Predictions of a model fitted to DFT for possibly hypothetical materials (not first-principles results)

* (110) Rb2ZrH6 surface [Fm-3m, No. 225], from the bulk band edges: ML-DFT-HSE06 IP 6.00 eV
* TaMo3 [Immm]: ML-r²SCAN, quasi-harmonic to first order r²SCAN orientation-averaged coefficient of linear thermal expansion at 300 K 5.2 10⁻⁶/K
* KBePO4 [Pna21], F on O's site, in the growth that favours it most: ML-r²SCAN with HSE06 band edges (remark: further charges may be stable) defect formation energy E^f for a mid-gap Fermi level 1.19 eV
* SnC2NH8I3 [P1], (50-1) surface: ML-DFT-r2SCAN IP 5.61 eV
* hexagonal MnAs (10-11)/cubic ZnAl2O4 (110): ML-r²SCAN+rVV10 with HSE06 band edges (remark: this method failed a lab check) Ec − EF at the interface 2.27 eV
* cubic Mg2Si (110) grown on cubic AlAs (110): ML-r²SCAN+rVV10 (remark: this method failed a lab check) ideal work of separation 1.41 J m-2
* amorphous Ge97Sr3 oxide: ML-r²SCAN+rVV10 (remark: a learned potential made the glass) energy of formation -1.75 eV per atom
* Sr2CoF6 [I4/mmm]: ML-r²SCAN+U (remark: without LO-TO splitting) highest phonon wavenumber at q = 0 (without LO–TO splitting) 479 cm^-1
* V3Cr4Si3Mo3W3 [Pmm2, No. 25]: ML-DFT-r2SCAN E_form -0.24 eV per atom
* Sc5Ag4Zn2 [P-1]: ML-DFT-r2SCAN predicted bandgap energy 0.00 eV
* GeF2 [Cc, No. 9]: ML-r²SCAN+rVV10 effective mass of electrons 1.21 mₑ
* Ba2LaBiO6 [C2/m], Sn on Bi's site, in the growth that favours it most: ML-r²SCAN with HSE06 band edges (remark: further charges may be stable) defect formation energy E^f for a mid-gap Fermi level 0.37 eV